Zr6C2O [P4/mnc], (101) surface by an ML model of the study of adsorption in HSE06+D4 (starting from r2SCAN's structures) -> ΔE_H* (HSE06+D4) -1.41 eV
HoOI [Pmmn] by ML-r2SCAN and r2SCAN+rVV10 -> static k value 9.5
Bi2Se3 monolayer contacted by Td-MoTe2 by ML-r2SCAN+rVV10 -> rigid work of separation 0.26 J/m²
monoclinic Cu2S2O7 [C2/c, #15], vacant oxygen site (Va_O) by ML-r2SCAN with HSE06 band edges (remark: further charges may be stable) -> (0/1+) thermodynamic transition level above the valence band edge 0.35 eV
monoclinic AlBiI6 [C2/m, #12] by ML-r2SCAN+rVV10 -> hole mass 1.71 mₑ
LiCoVO4 [C2/c] by ML-r2SCAN+U -> elastic shear modulus 50 GPa
monoclinic Ba2CaCuGa2F14 [C2/c, #15] by ML-r2SCAN and HSE06 -> static k value 9.3
tetragonal Cu4Te [P-42_1c, #114] by ML-DFT-r2SCAN -> compression modulus 101 GPa
monoclinic Sc8CuGa2 [C2/m, #12] by ML-DFT-PBEsol -> elastic shear modulus 31.0 GPa
interface of β-(Al0.125Ga0.875)2O3 with β-Fe2O3 (substrate: β-Al0.25In0.25Ga1.5O3(001)) by an ML model of a dielectric-dependent hybrid + spin-orbit coupling (remark: this method failed a lab check) -> CBM of β-Fe2O3 relative to β-Al0.25Ga1.75O3 -0.32 eV
Cu2ZnSnS4 [Pmn21], Te on Sn's site by ML-DFT-HSE06 (remark: further charges may be stable) -> (1-/0) thermodynamic transition level above the valence band edge 1.10 eV
orthorhombic bismuth scandate (BiScO3) [Pnma, #62], (101) surface by an ML model of the study of adsorption in HSE06+D4 (starting from r2SCAN's structures) -> ΔE_F* (HSE06+D4) 0.45 eV
TiAl(101)–Pb-terminated PbTiO3(100) interface by ML-r2SCAN+rVV10 with HSE06 band edges -> Schottky barrier Φn 0.59 eV
TiSi2 on SiGe(110) by ML-r2SCAN with HSE06 band edges (remark: this method failed a lab check) -> Schottky barrier Φn 0.64 eV
monoclinic CsBeTlHg2Se4 [Cm, #8] by ML-r2SCAN+rVV10 -> hole mass 0.98 mₑ
monoclinic SrV(AsO4)2 [C2/m, #12] by ML-r2SCAN+U -> elastic shear modulus 44.2 GPa
orthorhombic KNi34Zn23GaGe5 [Cmmm, #65] by ML-DFT-r2SCAN -> elastic shear modulus 52 GPa
K3LiU2Se6 [C2/m], (11-1) surface by ML-r2SCAN+rVV10 -> surface energy σ 0.48 J/m²
AuIn2–Si(100) interface by ML-DFT-r2SCAN -> specific interfacial energy 0.89 J/m²
BaMgAuSn2 [Fmm2], (010) surface by ML-DFT-PBEsol -> work function φ 3.50 eV
tetragonal Nb2AlFe6Co7B6 [P4/mbm, #127] by ML-DFT-r2SCAN -> estimated energy gap 0.00 eV
orthorhombic NaBa2O [Cmme, #67] by ML-r2SCAN+rVV10 -> estimated energy gap 0.00 eV
Ibam Ba2ZnBi2(010) on Fm-3m Rb2Se(111) by ML-r2SCAN+rVV10 with HSE06 band edges -> VBM of Ba2ZnBi2 relative to Rb2Se 2.29 eV
cubic Tb3Cu3Sb4 [I-43d, #220] by ML-DFT-r2SCAN -> hole mass 0.89 mₑ
MgAl2SiAs4 [I-42m] by ML-r2SCAN+rVV10 -> hole mass 0.56 mₑ
Al3NC [Pm-3m] by ML-DFT-r2SCAN -> elastic shear modulus 124 GPa
orthorhombic Ba3WN4 [Pbca, #61] by ML-DFT-r2SCAN -> compression modulus 55 GPa
Pd3Ni [Pm-3m] by ML-DFT-HSE06 -> estimated energy gap 0.00 eV
interface of PbTiO3 with AgNbO3 (substrate: LSAT(001)) by an ML model of a dielectric-dependent hybrid + spin-orbit coupling (remark: this method failed a lab check) -> VBM of PbTiO3 relative to AgNbO3 0.25 eV
hexagonal hafnium (Hf) [P6_3/mmc, #194], dilute solid solution of ruthenium by ML-DFT-r2SCAN -> solution energy relative to the elemental solute 0.50 eV
Li2B2S5 [Pnma] by ML-DFT-r2SCAN (remark: without LO-TO splitting) -> maximum zone-center phonon frequency (no LO-TO splitting) 984 1/cm
monoclinic UO2(HSO4)2(010) surface [P2_1/c, #14] by ML-DFT-r2SCAN -> surface energy σ 0.24 J/m²